compound	functional	remark	formation energy per atom (ΔEf) [eV/atom]
a-Si–Ta–Al–O–N (21.7 at.% Si, 7.1 at.% Ta, 5.1 at.% Al, 60.1 at.% O and 5.9 at.% N)	ML-r2SCAN meta-GGA	a learned potential made the glass	-2.73
a-GeSiTe (atomic ratio Ge:Si:Te = 25:9:66)	ML-r2SCAN+D3	a learned potential made the glass	0.05
a-SiTeSe (atomic ratio Si:Te:Se = 8:9:83)	ML-r2SCAN+D3	a learned potential made the glass	-0.03
a-Si–Al–Sr–O (22.5 at.% Si, 10.1 at.% Al, 3.6 at.% Sr and 63.8 at.% O)	ML-r2SCAN meta-GGA	a learned potential made the glass	-3.03
a-AsSbTe (atomic ratio As:Sb:Te = 20:12:68)	ML-r2SCAN+D3	a learned potential made the glass	0.09
a-Si–Sr–O (24 at.% Si, 14.1 at.% Sr and 62 at.% O)	ML-r2SCAN meta-GGA	a learned potential made the glass	-3.09
amorphous Mg48Mn44Ta8 oxynitride with 5% N	ML-r2SCAN meta-GGA	a learned potential made the glass	-2.39
a-TaAsSbTe (atomic ratio Ta:As:Sb:Te = 10:33:27:30)	ML-r2SCAN+D3	a learned potential made the glass	-0.08